{"compound": "amorphous Al41Ga30Ag7Se22", "method": "ML-r2SCAN", "remark": "a learned potential made the glass", "low-frequency dielectric constant": 16.2}
{"compound": "amorphous 66.2HfO₂-17.5Lu₂O₃-7.5La₂O₃-8.8SiO₂ (mol%)", "method": "ML-r2SCAN", "remark": "a learned potential made the glass", "low-frequency dielectric constant": 17.4}
{"compound": "amorphous Fe11H42B28Zr19 at 2.413 g/cm³", "method": "ML-r2SCAN", "remark": "a learned potential made the glass", "low-frequency dielectric constant": 16.8}
{"compound": "(GeO2)0.58(TiO2)0.42 glass", "method": "ML-r2SCAN", "remark": "a learned potential made the glass", "low-frequency dielectric constant": 10.7}
{"compound": "amorphous Ge18As13Sb69", "method": "ML-r2SCAN", "remark": "a learned potential made the glass", "low-frequency dielectric constant": 33.8}
{"compound": "(Nb2O5)0.342(Bi2O3)0.222(WO3)0.291(Al2O3)0.145 glass", "method": "ML-r2SCAN", "remark": "a learned potential made the glass", "low-frequency dielectric constant": 17.7}
{"compound": "Ta3Ge36Se16S45 glass (at.%)", "method": "ML-r2SCAN", "remark": "a learned potential made the glass", "low-frequency dielectric constant": 9.7}
{"compound": "amorphous Ga56In24Zn20 oxide", "method": "ML-r2SCAN", "remark": "a learned potential made the glass", "low-frequency dielectric constant": 12.9}
{"compound": "Si0.72Al0.28O1.111N0.499 glass", "method": "ML-r2SCAN", "remark": "a learned potential made the glass", "low-frequency dielectric constant": 6.39}
{"compound": "(TiO2)0.93(B2O3)0.07 glass", "method": "ML-r2SCAN", "remark": "a learned potential made the glass", "low-frequency dielectric constant": 27.0}
{"compound": "amorphous Bi65Sb35 oxide", "method": "ML-r2SCAN", "remark": "a learned potential made the glass", "low-frequency dielectric constant": 23.4}
{"compound": "(In2O3)0.408(HfO2)0.423(WO3)0.169 glass", "method": "ML-r2SCAN", "remark": "a learned potential made the glass", "low-frequency dielectric constant": 17.5}
{"compound": "(ZnO)0.75(In2O3)0.169(Al2O3)0.081 glass", "method": "ML-r2SCAN", "remark": "a learned potential made the glass", "low-frequency dielectric constant": 13.0}
{"compound": "amorphous Hf61C39 oxide", "method": "ML-r2SCAN", "remark": "a learned potential made the glass", "low-frequency dielectric constant": 12.9}
{"compound": "amorphous In41Zn38W13Ga8 oxide", "method": "ML-r2SCAN", "remark": "a learned potential made the glass", "low-frequency dielectric constant": 15.8}
{"compound": "(ZnO)0.851(In2O3)0.105(GeO2)0.044 glass", "method": "ML-r2SCAN", "remark": "a learned potential made the glass", "low-frequency dielectric constant": 13.1}
{"compound": "(Al2O3)0.81(B2O3)0.19 glass", "method": "ML-r2SCAN", "remark": "a learned potential made the glass", "low-frequency dielectric constant": 7.6}
{"compound": "Ge36As26Se38 glass (at.%)", "method": "ML-r2SCAN", "remark": "a learned potential made the glass", "low-frequency dielectric constant": 16.2}
{"compound": "Si73H16N11 glass (ρ = 2.346 g/cm³)", "method": "ML-r2SCAN", "remark": "a learned potential made the glass", "low-frequency dielectric constant": 14.9}
{"compound": "Zr25Ga15Te37S23 glass (at.%)", "method": "ML-r2SCAN", "remark": "a learned potential made the glass", "low-frequency dielectric constant": 20.8}
{"compound": "amorphous Si47Ca28Ti25 oxide", "method": "ML-r2SCAN", "remark": "a learned potential made the glass", "low-frequency dielectric constant": 10.0}
{"compound": "(B2O3)0.413(HfO2)0.551(Al2O3)0.036 glass", "method": "ML-r2SCAN", "remark": "a learned potential made the glass", "low-frequency dielectric constant": 9.1}
{"compound": "(Al2O3)0.82(P2O5)0.18 glass", "method": "ML-r2SCAN", "remark": "a learned potential made the glass", "low-frequency dielectric constant": 7.15}
{"compound": "(WO3)0.398(HfO2)0.36(Lu2O3)0.13(Bi2O3)0.112 glass", "method": "ML-r2SCAN", "remark": "a learned potential made the glass", "low-frequency dielectric constant": 15.6}
{"compound": "Ge12Te34Se54 glass (at.%)", "method": "ML-r2SCAN", "remark": "a learned potential made the glass", "low-frequency dielectric constant": 16.6}
{"compound": "amorphous Ge41Si16Se27Te16", "method": "ML-r2SCAN", "remark": "a learned potential made the glass", "low-frequency dielectric constant": 17.2}
{"compound": "(La2O3)0.82(Al2O3)0.18 glass", "method": "ML-r2SCAN", "remark": "a learned potential made the glass", "low-frequency dielectric constant": 23.9}
{"compound": "(SiO2)0.582(B2O3)0.241(Al2O3)0.177 glass", "method": "ML-r2SCAN", "remark": "a learned potential made the glass", "low-frequency dielectric constant": 4.33}
{"compound": "amorphous Hf43La31Al26 oxynitride with 52% N", "method": "ML-r2SCAN", "remark": "a learned potential made the glass", "low-frequency dielectric constant": 21.5}
{"compound": "(SiO2)0.675(P2O5)0.245(Al2O3)0.079 glass", "method": "ML-r2SCAN", "remark": "a learned potential made the glass", "low-frequency dielectric constant": 4.20}
{"compound": "In60As11S29 glass (at.%)", "method": "ML-r2SCAN", "remark": "a learned potential made the glass", "low-frequency dielectric constant": 27.1}
{"compound": "Ba48Se26S26 glass (at.%)", "method": "ML-r2SCAN", "remark": "a learned potential made the glass", "low-frequency dielectric constant": 15.6}